Output of a DFT surrogate for materials that may not exist (not simulated directly).

1. a-La–Si–Y–Al–O (14.5 at.% La, 14.1 at.% Si, 6.3 at.% Y, 2.2 at.% Al and 62.8 at.% O): ML-r2SCAN (remark: a learned potential made the glass) ΔE_form -3.44 eV atom⁻¹
2. a-GeAsTeSe (atomic ratio Ge:As:Te:Se = 13:19:32:36): ML-r2SCAN+D3 (remark: a learned potential made the glass) ΔE_form -0.01 eV atom⁻¹
3. a-Si–Mg–Y–O (23.2 at.% Si, 7 at.% Mg, 6.6 at.% Y and 63.2 at.% O): ML-r2SCAN (remark: a learned potential made the glass) ΔE_form -3.08 eV atom⁻¹
4. a-Al–Ta–Si–O (22.2 at.% Al, 7.5 at.% Ta, 6.1 at.% Si and 64.2 at.% O): ML-r2SCAN (remark: a learned potential made the glass) ΔE_form -3.04 eV atom⁻¹
5. amorphous Ta59S41 oxynitride with 33% N: ML-r2SCAN (remark: a learned potential made the glass) ΔE_form -1.99 eV atom⁻¹
6. a-Si–Ta–Sr–O–N (19.2 at.% Si, 10.5 at.% Ta, 5.2 at.% Sr, 56 at.% O and 9.1 at.% N): ML-r2SCAN (remark: a learned potential made the glass) ΔE_form -2.70 eV atom⁻¹
7. a-GaGeSiSe (atomic ratio Ga:Ge:Si:Se = 14:25:11:50): ML-r2SCAN+D3 (remark: a learned potential made the glass) ΔE_form -0.25 eV atom⁻¹
8. a-GeSiS (atomic ratio Ge:Si:S = 19:25:56): ML-r2SCAN+D3 (remark: a learned potential made the glass) ΔE_form -0.41 eV atom⁻¹